ML-r2SCAN gives a (110)-oriented surface of tetragonal Bi₂ClDyO₄ (P4/mmm) (from the bulk band edges) (remark: 4f levels left out) a VBM depth below vacuum of 5.92 eV.